Within ML-r2SCAN meta-GGA, Ba<sub>2</sub>Ga<sub>7</sub>Y<sub>12</sub> (P-3, #147) is found to have a ħω_p of 1.28 eV.

Within ML-r2SCAN meta-GGA, Ca<sub>2</sub>CrIr<sub>2</sub>SnZn (P4/mmm, #123) is found to have a ħω_p of 2.80 eV.

Within ML-r2SCAN meta-GGA, In3Te4 (C2/m) is found to have a ħω_p of 3.00 eV.

Within ML-r2SCAN meta-GGA, Re<sub>3</sub>Sn<sub>7</sub> (C2/m, #12) is found to have a ħω_p of 2.13 eV.

AuNi<sub>4</sub>Zr<sub>5</sub> (P4/mmm, #123) was studied in ML-r2SCAN meta-GGA, where its ħω_p equals 4.45 eV.

AuSnTa<sub>6</sub> (Pm-3, #200) was studied in ML-r2SCAN meta-GGA, where its ħω_p equals 3.37 eV.

HfReTaW (Fm-3m, #225) was studied in ML-r2SCAN meta-GGA, where its ħω_p equals 7.51 eV.

Within ML-r²SCAN+rVV10, BeNd<sub>3</sub>Sr<sub>3</sub>Te<sub>8</sub> (R-3m, #166) is found to have a ħω_p of 1.94 eV.

NiSb<sub>2</sub>Zn (P-3m1, #164) was studied in ML-r²SCAN, from the Fermi surface, where its average Drude plasma frequency equals 5.77 eV.

Mn<sub>4</sub>Ni<sub>7</sub>Si<sub>6</sub> (Im-3m, #229) was studied in ML-r2SCAN meta-GGA, where its ħω_p equals 2.03 eV.

Within ML-r2SCAN meta-GGA, AgSi<sub>17</sub>Sn<sub>14</sub> (Pm, #6) is found to have a ħω_p of 1.87 eV.

Within ML-r2SCAN meta-GGA, InPtTe (F-43m, #216) is found to have a ħω_p of 5.19 eV.

CCo<sub>2</sub>Si<sub>2</sub>Zr<sub>2</sub> (C2/m, #12) was studied in ML-r2SCAN meta-GGA, where its ħω_p equals 3.02 eV.

Y2NbFe2Ge4B6 (Imm2) was studied in ML-r2SCAN meta-GGA, where its ħω_p equals 1.86 eV.

Within ML-r2SCAN meta-GGA, Hf21In3Sn26Rh14 (I-43m) is found to have a ħω_p of 1.59 eV.

Within ML-r²SCAN, from the Fermi surface, Sr2N (R-3m) is found to have an average Drude plasma frequency of 2.61 eV.

Within ML-r2SCAN meta-GGA, Fe<sub>3</sub>Hf<sub>2</sub>Sc<sub>4</sub> (Fmmm, #69) is found to have a ħω_p of 2.26 eV.

N<sub>7</sub>Sc<sub>6</sub>Zr (R-3m, #166) was studied in ML-r2SCAN meta-GGA, where its ħω_p equals 3.72 eV.

Within ML-r2SCAN meta-GGA, Al<sub>2</sub>CrRh (Fm-3m, #225) is found to have a ħω_p of 4.45 eV.

Hf<sub>2</sub>Pt<sub>3</sub>Sc<sub>2</sub> (Cmmm, #65) was studied in ML-r2SCAN meta-GGA, where its ħω_p equals 3.71 eV.

Pd<sub>6</sub>Ti<sub>5</sub>Zr (P3m1, #156) was studied in ML-r2SCAN meta-GGA, where its ħω_p equals 2.73 eV.

Ca5Sn (C2/m) was studied in ML-r2SCAN meta-GGA, where its ħω_p equals 2.34 eV.

Within ML-r2SCAN meta-GGA, CaSc<sub>2</sub>Zn<sub>4</sub> (Immm, #71) is found to have a ħω_p of 3.81 eV.

CaPdAl4 (Cmcm) was studied in ML-r2SCAN meta-GGA, where its ħω_p equals 5.12 eV.